{"compound": "Ca2 N5 Ta1 W1", "space_group": "Cmc2₁, No. 36", "method": "ML-r2SCAN", "electron effective mass [m0]": 1.20}
{"compound": "Al3 Rb3 Si20", "space_group": "Pm3̄n, No. 223", "method": "ML-r²SCAN, without spin-orbit coupling, over all directions", "electron effective mass [m0]": 0.57}
{"compound": "Bi1 Cs1 O8 S2", "space_group": "R3̄, No. 148", "method": "ML-r2SCAN", "electron effective mass [m0]": 1.35}
{"compound": "B1 O28 Ti7 V8", "space_group": "P1, No. 1", "method": "ML-r²SCAN+U", "electron effective mass [m0]": 12.3}
{"compound": "H6 Pt1 Sr2", "space_group": "Cmce, No. 64", "method": "ML-r2SCAN", "electron effective mass [m0]": 0.43}
{"compound": "Na4Ta3NbO12", "space_group": "R3", "method": "ML-r2SCAN", "electron effective mass [m0]": 1.35}
{"compound": "Ga1 Ge1 Te3", "space_group": "P3̄1m, No. 162", "method": "ML-HSE06 with spin-orbit coupling where it matters, over all directions", "electron effective mass [m0]": 0.232}
{"compound": "Ca2 In1 O6 P1", "space_group": "Cc, No. 9", "method": "ML-r2SCAN", "electron effective mass [m0]": 0.50}
{"compound": "Ce1 K8 Mo6 O24", "space_group": "P1̄, No. 2", "method": "ML-r2SCAN", "electron effective mass [m0]": 48}
{"compound": "B2 O5 Sn2", "space_group": "P1, No. 1", "method": "ML-r2SCAN", "electron effective mass [m0]": 1.10}
{"compound": "C12H9ClPb2O4Te", "space_group": "Cc", "method": "ML-r²SCAN+rVV10", "electron effective mass [m0]": 3.4}
{"compound": "La1 O4 Ra1 Sc1", "space_group": "I4mm, No. 107", "method": "ML-r2SCAN", "electron effective mass [m0]": 0.72}
{"compound": "Al2 O6 Si1 Sr1", "space_group": "Pccm, No. 49", "method": "ML-r2SCAN", "electron effective mass [m0]": 0.46}
{"compound": "Bi3 C1 S7 Sb1", "space_group": "F4̄3m, No. 216", "method": "ML-r²SCAN, over all directions", "electron effective mass [m0]": 0.51}
{"compound": "Ni1 O6 W2", "space_group": "P3, No. 143", "method": "ML-r²SCAN+U", "electron effective mass [m0]": 2.26}
{"compound": "Sr7H10I4Br2", "space_group": "Cc", "method": "ML-r²SCAN+rVV10", "electron effective mass [m0]": 1.35}
{"compound": "TlSbO4", "space_group": "P2/c", "method": "ML-r2SCAN", "electron effective mass [m0]": 0.172}
{"compound": "In1 Mg2 O4", "space_group": "Cm, No. 8", "method": "ML-r2SCAN", "electron effective mass [m0]": 1.45}
{"compound": "Cs4 I10 K6 O5 Rb10", "space_group": "P3̄m1, No. 164", "method": "ML-r²SCAN+rVV10", "electron effective mass [m0]": 0.39}
{"compound": "HgCdPCl", "space_group": "Pmma", "method": "ML-r²SCAN+rVV10", "electron effective mass [m0]": 0.249}
{"compound": "C₂₀H₁₉ClN₂O", "space_group": "P1, No. 1", "method": "ML-r²SCAN+rVV10", "electron effective mass [m0]": 7.1}
{"compound": "C₂₄H₂₀Br₂N₄", "space_group": "P1̄, No. 2", "method": "ML-r²SCAN+rVV10", "electron effective mass [m0]": 5.3}
{"compound": "O7 P1 Sr2 V1", "space_group": "Cm, No. 8", "method": "ML-r2SCAN", "electron effective mass [m0]": 9.0}
{"compound": "Br5 Cs1 Fr4", "space_group": "Immm, No. 71", "method": "ML-r²SCAN+rVV10", "electron effective mass [m0]": 0.35}